## glassy SiTaON (28.8 at.% Si, 5.9 at.% Ta, 50.9 at.% O and 14.4 at.% N)
ML-HSE results
remark: a learned potential made the glass
estimated energy gap including band tails: 3.54 eV

## amorphous Al78H15N7 at 2.265 g/cm³
ML-r²SCAN+rVV10 results
remark: a learned potential made the glass
formation energy: -0.04 eV/atom